Machine-learning estimates, not calculations

{"formula": "TiN(001) (rock salt type)/Pb(111) interface", "xc": "surrogate r²SCAN+rVV10", "remark": "this method has passed no lab check, and failed one on pairs that react", "reversible work per unit area to separate the interface into two free surfaces [J/m2]": 0.9}
{"formula": "Fm-3m TaN(100) on P4/mcc TaTe4(100)", "xc": "surrogate r²SCAN+rVV10", "work per unit area to separate the interface into two free surfaces [J/m2]": 1}
{"formula": "Ta-terminated TaN(0001) (ε-TaN structure)/Pt₃Sn(111) interface", "xc": "surrogate r²SCAN+rVV10", "remark": "this method has passed no lab check, and failed one on pairs that react", "reversible work per unit area to separate the interface into two free surfaces [J/m2]": 5.4}
{"formula": "Fdd2 Sr3As4(010) on Amm2 KNbO3(010)", "xc": "surrogate r²SCAN+rVV10", "work per unit area to separate the interface into two free surfaces [J/m2]": 1}
{"formula": "Hf(10-11) [P6₃/mmc] deposited on Pd₂Ge(10-10) [P-62m]", "xc": "surrogate r²SCAN+rVV10", "work per unit area to separate the interface into two free surfaces [J/m2]": 4}
{"formula": "BaI₂(101) [Pnma] deposited on TiO₂(101) [I4₁/amd]", "xc": "surrogate r²SCAN+rVV10", "work per unit area to separate the interface into two free surfaces [J/m2]": 0.5}
{"formula": "Ca₃GeO(110) [Imma] deposited on Pb₃O₄(110) [Pbam]", "xc": "surrogate r²SCAN+rVV10", "work per unit area to separate the interface into two free surfaces [J/m2]": 2.1}
{"formula": "CuAlS₂(110) [I-42d] deposited on ZrO₂(100) [P4₂/nmc]", "xc": "surrogate r²SCAN+rVV10", "work per unit area to separate the interface into two free surfaces [J/m2]": 1.7}